formula & space group & system & theory & ionization energy [eV] \\
\hline
Mg3W2Hf3N10 & R3m & (11-20) surface & ML-DFT (r2SCAN) & 4.45 \\
ThHf2N4 & Pnma & (001) surface & ML-r2SCAN+rVV10 & 4.52 \\